Machine-learning estimates, not calculations

1. film of Fe₃C (010) (Pnma) on LaZn₅ (112̄1) (P6/mmm): estimated r2SCAN+rVV10 work of separation 3.23 J/m²
2. film of Al (100) (Fm3̄m) on CsCl (110) (Pm3̄m): estimated r2SCAN+rVV10 (remark: this method failed a lab check: work of separation) work of separation 0.29 J/m²
3. film of HfSiS (001) (P4/nmm) on CdCN₂ (011̄2) (R3̄m): estimated r2SCAN+rVV10 (remark: this method failed a lab check: work of separation) work of separation 0.69 J/m²
4. film of Ni₃N (0001) (P6₃22) on ThIr₅ (0001) (P6/mmm): estimated r2SCAN+rVV10 work of separation 4.99 J/m²
5. film of WC (101̄0) (P6̄m2) on NbRuSb (100) (F4̄3m): estimated r2SCAN+rVV10 (remark: this method failed a lab check: work of separation) work of separation 3.34 J/m²
6. film of Ta₃Al₂C (110) (P4₁32) on TmAu (110) (Pm3̄m): estimated r2SCAN+rVV10 work of separation 3.07 J/m²
7. film of PtSb (101̄0) (P6₃/mmc) on CuSbS₂ (001) (Pnma): estimated r2SCAN+rVV10 (remark: this method failed a lab check: work of separation) work of separation 0.43 J/m²
8. film of CoGa (110) (Pm3̄m) on ErMg (100) (Pm3̄m): estimated r2SCAN+rVV10 work of separation 3.08 J/m²
9. film of HfW₂ (111) (Fd3̄m) on TmTl (111) (Pm3̄m): estimated r2SCAN+rVV10 work of separation 3.85 J/m²
10. film of NbAs (103) (I4₁md) on PtSi (101) (Pnma): estimated r2SCAN+rVV10 work of separation 2.26 J/m²
11. Pm-3n Nb3Sn(111) on Im-3m Mo(100): estimated r2SCAN+rVV10 work of separation 4.65 J/m²
12. film of ZrSiS (001) (P4/nmm) on Ba₂ZnBi₂ (010) (Ibam): estimated r2SCAN+rVV10 (remark: this method failed a lab check: work of separation) work of separation 0.67 J/m²
13. film of Ti₂GaN (0001) (P6₃/mmc) on LuRh₂ (100) (Fd3̄m): estimated r2SCAN+rVV10 work of separation 4.58 J/m²
14. film of HfC (100) (Fm3̄m) on KSmS₂ (101̄1) (R3̄m): estimated r2SCAN+rVV10 (remark: this method failed a lab check: work of separation) work of separation 0.45 J/m²
15. film of Ir (111) (Fm3̄m) on SrS₂ (100) (I4/mcm): estimated r2SCAN+rVV10 (remark: this method failed a lab check: work of separation) work of separation 2.21 J/m²
16. LiTaO₃ (112̄0) with a Hf (0001) overlayer: estimated r2SCAN+rVV10 (remark: this method failed a lab check: a work of adhesion's change between two substrates) work of separation 2.67 J/m²
17. Pm-3m YbPd(110) on R3m InSe(0001): estimated r2SCAN+rVV10 (remark: this method failed a lab check: work of separation) work of separation 1.12 J/m²
18. film of Ti (0001) (P6₃/mmc) on TaSb₂ (201̄) (C2/m): estimated r2SCAN+rVV10 work of separation 3.03 J/m²
19. I-42d ZnCN2(100) on R-3m Cs2O(10-14): estimated r2SCAN+rVV10 work of separation 0.85 J/m²
20. film of MoO₂ (101̄) (P2₁/c) on SiTe₂ (0001) (P3̄m1): estimated r2SCAN+rVV10 work of separation 0.32 J/m²
21. film of Pr (0001) (P6₃/mmc) on SiC (111)B (F4̄3m): estimated r2SCAN+rVV10 (remark: this method failed a lab check: work of separation) work of separation 3.86 J/m²
22. film of Pr₂O₂Te (101) (I4/mmm) on GeSe (100) (Pnma): estimated r2SCAN+rVV10 work of separation 0.5 J/m²
23. film of TbHg (100) (Pm3̄m) on CuAlTe₂ (001) (I4̄2d): estimated r2SCAN+rVV10 (remark: this method failed a lab check: work of separation) work of separation 2.06 J/m²
24. film of YRh₂ (100) (Fd3̄m) on K₃AuO (100) (Pm3̄m): estimated r2SCAN+rVV10 (remark: this method failed a lab check: work of separation) work of separation 1.05 J/m²